the Hf3Ta/Al2O3 interface was studied in ML-r²SCAN (remark: a learned potential made the glass; this method failed a lab check), where its Φ_m,eff equals 3.66 eV. Within ML-r²SCAN, TiCr2Fe [#225] is found to have a bulk modulus B_0 of 111 GPa. Within ML-HSE, Mo2SF8 [#1] is found to have a high-frequency dielectric constant of 2.72. RbZnSb2 [Pna21] (temperature: 300) was studied in ML-r²SCAN, where its average lattice thermal conductivity κ_L at room temperature without isotope scattering (Boltzmann transport equation, r2SCAN) equals 0.65 W m-1 K-1. Within ML-r²SCAN, Cd2HgSe3 [#44] is found to have an average lattice thermal conductivity κ_L at room temperature without isotope scattering (Boltzmann transport equation, r2SCAN) of 1.18 W m-1 K-1. Within ML-r2SCAN with hybrid band edges, amorphous Ta2Ti2O9 on monolayer MoS2 (remark: a learned potential made the glass; this method failed a lab check) is found to have a conduction band discontinuity (Ta2Ti2O9 relative to MoS2) of 0.78 eV. the CoSn2/CdTe(110) interface was studied in ML-r²SCAN, where its interface energy E_int equals 0.55 J/m^2. AlAs/InAlP (In content 12.5%) on a (001) GaAs substrate was studied in ML-HSE06 + SOC (remark: this method failed a lab check), where its conduction band step from AlAs to In0.125Al0.875P equals -0.32 eV.